A fitted model's guesses for real and hypothetical materials (not simulated directly)

ML-r2SCAN meta-GGA gives Ti6InBi2 in P-62m, #189 a bulk modulus K of 97 GPa.

ML-r2SCAN+rVV10 gives Na2GeSe3 in Cc, #9 a bulk modulus K of 22.6 GPa.

ML-r2SCAN meta-GGA gives TlPHS3 in C2/m, #12 a bulk modulus K of 15.4 GPa.

ML-r2SCAN meta-GGA predicts that TiRu2C3 in P-3m1, #164 has a bulk modulus K of 317 GPa.

ML-r2SCAN+rVV10 gives BaNi3Se4 in Pc, #7 a bulk modulus K of 52 GPa.

ML-r2SCAN meta-GGA gives Ti4BiSb in Cmmm, #65 a bulk modulus K of 102 GPa.

ML-r2SCAN meta-GGA gives Zr2Rh5GeB2 in P4/mbm a bulk modulus K of 234 GPa.

ML-r2SCAN+rVV10 predicts that Th4AuAs3 in I4/mmm, #139 has a bulk modulus K of 107 GPa.

ML-r2SCAN meta-GGA predicts that Cr2Rh9Pd in I-4, #82 has a bulk modulus K of 240 GPa.

ML-DFT (PBEsol) gives ScAl3B2 in P6/mmm, #191 a bulk modulus K of 131 GPa.

ML-r2SCAN meta-GGA predicts that La3Ce2In5Pd5 in C222 has a bulk modulus K of 76 GPa.

ML-r2SCAN+rVV10 gives AgZnYTe3 in Cm, #8 a bulk modulus K of 46.0 GPa.

ML-DFT (PBEsol) predicts that HfVNiP4W2 in C2, #5 has a bulk modulus K of 207 GPa.

ML-r2SCAN meta-GGA predicts that Er4Ni3Ga in Pmm2, #25 has a bulk modulus K of 83 GPa.

ML-r2SCAN meta-GGA predicts that Ni3Zn2Ga2 in P3m1, #156 has a bulk modulus K of 148 GPa.

ML-DFT-LDA predicts that La10Nb5Te2S10 in Immm has a bulk modulus K of 98 GPa.